Machine-learning estimates, not calculations

| crystal | method | remark | work per unit area to separate the interface into two free surfaces [J/m2] |
|---|---|---|---|
| P4/mmm TiAl(101) on Fm-3m Ag(110) | surrogate r²SCAN+rVV10 | - | 2.36 |
| cubic HoTe(100) deposited on orthorhombic CsS(011) | surrogate r²SCAN+rVV10 | this method failed a lab check: work of separation | 0.3 |